Properties predicted by machine learning for real and hypothetical materials (not first-principles results):

With ML-r²SCAN+rVV10, we obtain for Sc2S3 (scandium(III) sulfide) (Cm) a hole mass of 0.72 m0. With ML-r2SCAN, we obtain for Er2Cu(SO4)2(TeO3)2 (P3m1) a hole mass of 13.6 m0. Calculations on SrCa2Se3 (Immm) with ML-r²SCAN+rVV10 yield a hole mass of 0.73 m0. Calculations on YThO4 (P4/mmm) with ML-r2SCAN yield a hole mass of 1.32 m0.